Compound & Symmetry & Method & Young modulus [GPa] \\
\hline
Ag4Au2In3 & P-1 & ML-r2SCAN & 59 \\
Ni4CoMn4Pd3Si4 & P-43m & ML-r2SCAN & 145 \\
intermetallic Mn4Mo & P213 & ML-r2SCAN & 159 \\
Nb5MnPd10B4 (niobium manganese palladium boride) & P4/m & ML-r2SCAN & 211 \\
Hf5Sn2 & Cmcm & ML-r2SCAN+rVV10 & 114 \\
CdNbMnK4O6 & Pnma & ML-r2SCAN+rVV10 & 47.7 \\
La2HfTiO7 (lanthanum hafnium titanium oxide) & Ima2 & ML-r2SCAN & 201 \\
CsCaN9 & C2/c & ML-r2SCAN & 36.6 \\
Li2Rb2OBr2 & P1 & ML-r2SCAN+rVV10 & 24.8 \\
InFe2Po9Pd3 & I4/mcm & ML-r2SCAN+U+rVV10 & 47.6 \\
Ti6CrSb2 (titanium chromium antimonide) & P-62m & ML-r2SCAN & 144 \\
intermetallic MgPd6In5 & Cmmm & ML-r2SCAN & 102 \\
intermetallic MnFeGa3 & Cmcm & ML-r2SCAN & 146 \\
Sr2PdBiO6 (strontium palladium bismuth oxide) & P-3m1 & ML-r2SCAN+rVV10 & 108 \\
Ti6N (titanium nitride) & P-1 & ML-r2SCAN & 180 \\
Sn5Ir8Pt5O36 (tin iridium platinum oxide) & P42/mnm & ML-r2SCAN & 269 \\